Correction: the ML-estimated specific resistance of ScCu0.85Ni0.15 is 17.1 μΩ cm.
material=Sm3Rh, property=ML-estimated specific resistance, value=171 μΩ·cm
Slide 4: MnNi2FePd5 at a glance
ML-estimated electrical resistivity: 2.5 μΩ cm